Machine-learning estimates, not calculations

We ran ML-HSE06 on Na at a site normally held by Hf paired with the Ag_Hf substitutional defect at nearest-neighbour distance in polar orthorhombic HfO2 in Pca21 (remark: shallow levels aren't counted) and found that its ε(-2/-3) − E_V is 1.81 eV.